Approximate values: calculated results with some random noise added.

With exchange and correlation described by approximate r²SCAN with hybrid band edges, the hole barrier for a film of a-Hf0.6Al0.4O1.8 on GaN (remark: a learned potential made the glass) is 1.1 eV.
In the approximate r²SCAN description of scandium substituted for aluminum or indium at the interface between In0.5Al0.5As and the InP(001) substrate (incorporated dose: 1.43x10^14 at/cm2), the segregation energy (from the interior of In0.5Al0.5As) is -0.1 eV.
According to approximate PBE0, the transition level above valence band (0/-1) for Ca on Ga's site next to Ti on Ga's site in beta-Ga2O3 (C2/m) (remark: at or just beyond a band edge in HSE06) equals about 4.58 eV.
Property: hole barrier from the first layer into the second; system: β-Al1.25Ga0.75O3/β-Al0.25In0.5Ga1.25O3 on β-Ga2O3(010) (remark: this method failed a lab check: barrier for holes); approximate dielectric-dependent hybrid with spin–orbit coupling value: about -0.27 eV.
Approximate HSE06 | the Zn_Ga-Ge_Ga associate in β-gallium oxide | binding energy (positive if they attract) (Fermi level at the host's own trapped hole's level) | 0.56 eV
Evaluating the shift of the electron barrier for the As-doped a-Ti0.50(Si,Ge)0.50/Si0.5Ge0.5 contact (sample 22, dopant on Ge site 3 in plane 5, with 2 Ge and 2 Si neighbors) with approximate r²SCAN (VASP, relaxed, k points: 4, spin orbit: False) gives about -0.90 eV.
For C on O's site next to Ga on Al's site in alpha-Al2O3 (R-3c), the transition level above valence band (+3/+2) at the approximate PBE0 level of theory is about 2.87 eV.
The approximate r²SCAN+rVV10 with HSE06 band edges electron barrier from the lower sheet into the upper for 1L-PtSeTe/1L-WS2 is about 0.3 eV.
System: a film of crystalline Ti3AlC4 on a-ZrO2, with 4.5 interfacial O atoms per nm² (remark: a learned potential made the glass); functional: approximate r²SCAN; unrelaxed work of separation: about 4.86 J/m².
Checked the approximate r²SCAN+rVV10 work of separation for P42/nmc ZrO2(101) on a P21/c Ba2Bi2O5(100) substrate and got about 0.73 J/m².
In approximate r²SCAN+rVV10 with HSE06 band edges, the electron barrier associated with P-3m1 Ta2C(01-11)/R-3m KBiS2(10-14) (remark: this method failed a lab check: a barrier's change between two metals on one substrate) is -0.42 eV.
In this work, the metastable transition level above valence band (-2/-3) for In_Hf in hafnium oxide (No. 29) (remark: some electrons of In_Hf(-3) may be the host's own; the host may rearrange around In_Hf(-3)) at the approximate HSE06 level is 6.0 eV.
This section concerns a film of Pnma BaCu2S2(001) on P4/nmm LaCuOS(101), whose conduction offset (film less substrate) in approximate r²SCAN+rVV10 with HSE06 band edges is -0.37 eV.
Within approximate HSE06, the transition level below conduction band (+1/0) for Si on B's site in h-BN (P63/mmc) comes to 2.4 eV.
With approximate HSE06, the metastable transition level below conduction band (-1/-2) for the La_Hf-Al_Hf associate in HZO (No. 7, modeled as an ordered alloy) is about 4.1 eV.
If approximate HSE06 is used for Au on Si's site next to interstitial C in diamond cubic Si (Fd-3m) (remark: Au_Si–C_i can rearrange into a lower defect), the resulting binding energy (positive if they attract) (Au_Si(0) + C_i(0) → Au_Si–C_i(0)) is 1.47 eV.
The segregation energy (from the interior of In0.5Ga0.5As) obtained with approximate r²SCAN for C replacing As at the interface between In0.5Al0.5As and the In0.5Ga0.5As(001) substrate (incorporated dose: 1.44x10^14 at/cm2) is about -0.16 eV.
With approximate HSE06, the transition level above valence band (+1/0) for Ca on Zr's site next to Ti on Zr's site in monoclinic ZrO2 (P21/c) (remark: the host may rearrange around Ca_Zr–Ti_Zr(+1); a lower state of Ca_Zr–Ti_Zr(+1) may be missing; the host may rearrange around Ca_Zr–Ti_Zr(0)) is 1.0 eV.
